ML-r2SCAN+rVV10 gives Al$_{6}$Zn$_{10}$Sb$_{6}$Rh$_{5}$ (#160) a bulk modulus of 108 GPa. ML-r2SCAN+rVV10 with HSE06 band edges gives the Sr$_{3}$P$_{4}$ (010)/MgF$_{2}$ (100) heterointerface a VBM of Sr$_{3}$P$_{4}$ relative to MgF$_{2}$ of 6.79 eV. ML-r2SCAN+U predicts that Mn$_{2}$Cu$_{2}$Sb$_{2}$MoO$_{15}$ (#14) has a hole mass of 6.3 m_e. ML-r2SCAN+rVV10 with HSE06 band edges gives TaN (10$\bar{1}$0) [P$\bar{6}$2m] on top of cubic CuI (110) (remark: this method failed a lab check) a Schottky barrier height for electrons of 1.33 eV. ML-r²SCAN gives the neutral N vacancy (V$_{N}$) in Co$_{2}$MoN$_{3}$ (#44) (N-rich) a defect formation energy of 1.54 eV. ML-r²SCAN gives Li$_{4}$Sc$_{3}$TeO$_{12}$ (#71) a shear modulus of elasticity of 65 GPa. ML-HSE06 predicts that the Se vacancy (V$_{Se}$) in Lu$_{3}$ScSe$_{6}$ (#148) (remark: further charges may be stable) has an ε(1−/0) − E$_{v}$ of 2.60 eV. ML-r2SCAN with HSE06 band edges gives the Gd$_{3}$Si$_{5}$/GaP (110) contact (remark: this method failed a lab check; 4f levels left out) a Schottky barrier height for electrons of 1.13 eV. ML-r²SCAN gives Sc$_{3}$Ni (#62) a shear modulus of elasticity of 25.2 GPa. ML-r2SCAN+rVV10 predicts that ordered Sb$_{2}$Se$_{2.5}$S$_{0.5}$ (#164) has a direction-averaged phonon thermal conductivity of the isotopically pure crystal at room temperature from the Boltzmann transport equation with r2SCAN of 1.33 W m-1 K-1. ML-r²SCAN gives the GdB$_{6}$/H-terminated diamond (111) contact an interface energy per unit area of 0.66 J/m^2. ML-r2SCAN+rVV10 gives bilayer YGaI (remark: this method failed a lab check) an ideal work of separation of 0.236 J/m^2. ML-PBEsol+SOC gives YPdSn (P-62m) a bulk resistivity at room temperature of 33.5 uOhm cm. ML-r2SCAN+rVV10 predicts that La$_{3}$Pb (#221) has an estimated electronic band gap of 0.00 eV. ML-r²SCAN gives Ni$_{3}$GaSi$_{2}$ (#191) an intraband plasma frequency of 5.32 eV. ML-GGA-PBEsol gives KRhIr$_{2}$O$_{6}$ (#65) an estimated electronic band gap of 0.00 eV. ML-r²SCAN predicts that Mn$_{7}$Ga$_{14}$Ag$_{3}$Ge$_{8}$ (#6) has a bulk modulus of 71 GPa. ML-r²SCAN gives Ag as a dilute alloying solute in β-W an E$_{sol}$ relative to the pure solute element of 2.36 eV. ML-r2SCAN+rVV10 predicts that amorphous B96Ca4 oxide (remark: a learned potential made the glass) has an E-modulus of 36.8 GPa. ML-HSE06 on a learned potential's paths predicts that Sr vacancy diffusion in Sr$_{3}$NbO$_{6}$ (#1) (ion charge: 2, path: the easiest) has an activation barrier for hopping of 1.03 eV. ML-r²SCAN gives SrLu$_{2}$Mn$_{2}$SiS$_{9}$ (#12) an E$_{f}$ of -1.54 eV atom⁻¹. ML-r²SCAN gives Nb$_{2}$Pd$_{3}$S$_{8}$ (#55) an ε(0) of 13.5. ML-HSE06 predicts that Ba$_{2}$Fe$_{2}$Co$_{2}$CuBr$_{16}$ (#2) has an estimated electronic band gap of 1.67 eV. ML-r2SCAN with HSE06's shift predicts that amorphous P$_{2}$O$_{5}$-doped Ga$_{2}$O$_{3}$ (24 mol% P$_{2}$O$_{5}$) (remark: a learned potential made the glass; this method failed a lab check) has an estimated optical band gap E$_{g}$ from the Tauc plot of 4.30 eV.